We used a machine-learned model to estimate what the named method would give for every value below; these are not calculations or measurements. Some random noise has been added.

Estimated r²SCAN predicts the interfacial dopant segregation energy for P occupying one Si site at the boundary between Si(111) and a film of Zr (remark: an idealized interface) to be -1.6 eV.
Question: For the Br_O–Si_O center in wurtzite BeO, what is the E_b for neutral defects (energy cost of separating the pair) in estimated HSE? Answer: 4.0 eV.
[estimated r2SCAN+rVV10] The work of separation after relaxation for the interface between Tl(0001) and W2C(101) containing B at 1.23 monolayer coverage (remark: this method has passed no lab check, and failed one on pairs that react) is about 0.8 J/m2.
Estimated best-site segregation energy for an extra Ti atom between lattice sites at the WSi2/SiGe(001) interface (remark: an idealized interface) (estimated r²SCAN): about -2.25 eV.
Using estimated r2SCAN+rVV10, we find that the relaxed work of separation (cost per unit area of detaching the film, with the impurity on the more favourable face) for In(101) deposited over a sheet density of 4.9e14 S atoms per cm² on TaN-terminated Ta2N(-12-11) (remark: this method has passed no lab check, and failed one on pairs that react) is about 0.70 J/m2.
Note that the estimated r²SCAN best-site segregation energy for a single O interstitial at the junction of Au (fcc) and Si(111) (remark: an idealized interface) is -0.16 eV.
Density functional theory with estimated r²SCAN puts the bulk-to-interface segregation energy for Zr5Ge3 (Mn5Si3 type) on Si(111) with an extra C atom between lattice sites at the interface (remark: an idealized interface) at -2.7 eV.
This section concerns Al on Si's site next to Ba on Ge's site in zinc-blende SiGe (F-43m, an ordered alloy), whose binding energy (positive if they attract) (between neutral defects) in estimated HSE is 1.2 eV.
The estimated HSE result for the binding energy (positive if they attract) (between neutral defects) of the tantalum-scandium pair (Taᵢ–Scᵢ) in hafnium(IV) oxide (HfO₂) (Pca2₁) is -0.2 eV.
Q: What is the estimated r²SCAN interfacial segregation energy (energy at the preferred interface site, taking the semiconductor interior as zero) for a single As atom replacing Ge at the plane of contact between Pt2Ge and Ge(001) (remark: an idealized interface)? A: -1.32 eV.
